Predictions of a model fitted to DFT for known or invented materials (not simulated directly).

Calculations on FrRbS2 (Imm2) with ML-r2SCAN+rVV10 yield a lattice contribution to the thermal conductivity at 300 K (directional average, single isotope per element, r2SCAN + BTE) of 0.8 W m-1 K-1.
Calculations on monoclinic Ag2CoFeO4 (P21/m) (at a temperature of 300 K) with ML-r2SCAN+U yield a lattice thermal conductivity κ_pure of isotopically pure material of 26 W m-1 K-1.
Calculations on hexagonal YTiAl (P63/mmc) with ML-r2SCAN yield a plasma energy of 2.0 eV.
With ML-r2SCAN+rVV10, we obtain for a neutral S vacancy in Ce2H4S (R-3m) (S-rich) an E_f of 4.7 eV.
Calculations on Tl migration by the interstitial mechanism in Tl3TaSe4 (I-43m) (charge: 1, path: the easiest) with ML-HSE06 on a learned potential's paths yield a barrier height for migration of 0.0 eV.
Calculations on hexagonal TiRhSn(11-21) surface (P-62m) with ML-r2SCAN yield a surface formation energy of 1.3 J/m2.
Calculations on triclinic K9Ca6Cr5N20 (P-1) with ML-HSE06 yield an estimated band-gap energy of 0.9 eV.
Calculations on KNbO3/BiInO3 (substrate: BaSnO3(001)) with an ML model of a dielectric-dependent hybrid + SOC (remark: this method failed a lab check) yield a valence-band edge of KNbO3 above that of BiInO3 of -0.3 eV.